Neural-network predictions for known or invented materials (not simulated directly)

When a Sc-site vacancy in Mg₂NaScTe₄ (I-42m) (at the allowed chemical potentials that minimize its formation energy) is calculated with ML-r²SCAN+rVV10 with HSE06 band edges (remark: further charges may be stable), the charge-state 0 formation energy (EF at the VB maximum) is 2.43 eV. When interstitial H in TiO2 (I41/amd) (in the growth that favours it most) is calculated with ML-r²SCAN with HSE06 band edges (remark: further charges may be stable), the charge-state 0 formation energy (EF at the VB maximum) is 1.34 eV.